Estimated by a model fitted to DFT

surrogate r2SCAN+rVV10 gives the Pm-3m HfRu (111)/P6/mmm YSi₂ (11-20) interface a work of separation of 3.9 J/m^2.
surrogate r2SCAN+rVV10 gives the P6₃/mmc Sm (0001)/R-3m CaCN₂ (01-12) interface (remark: this method failed a lab check: work of separation) a work of separation of 0.93 J/m^2.
surrogate r2SCAN+rVV10 predicts that the Fm-3m ThGe (100)/P4₂/mnm TiO₂ (100) interface (remark: this method failed a lab check: work of separation) has a work of separation of 1.11 J/m^2.
surrogate r2SCAN+rVV10 gives Pm-3m LaPd3(100) on P6/mmm NdGa2(10-12) a work of separation of 3.51 J/m^2.
surrogate r2SCAN+rVV10 predicts that Pm-3m YMg(100) on R-3m KPrO2(0001) (remark: this method failed a lab check: work of separation) has a work of separation of 0.28 J/m^2.
surrogate r2SCAN+rVV10 gives the Pm-3n Nb₃Sn (110)/Pcca BiGaO₃ (001) interface (remark: this method failed a lab check: work of separation) a work of separation of 2.25 J/m^2.
surrogate r2SCAN+rVV10 gives the Pm-3n W (100)/Fm-3m NbC (100) interface a work of separation of 4.11 J/m^2.
surrogate r2SCAN+rVV10 gives P63/mmc AuSn(0001) on Fm-3m Ag(111) a work of separation of 1.95 J/m^2.
surrogate r2SCAN+rVV10 predicts that Au(001) on MoO3(100) (molybdite structure) (remark: this method failed a lab check: a work of adhesion's change between two substrates) has a work of separation of 0.5 J/m^2.
surrogate r2SCAN+rVV10 gives the P4/nmm ZrSiSe (001)/Pnma SrGd₂O₄ (001) interface (remark: this method failed a lab check: work of separation) a work of separation of 0.47 J/m^2.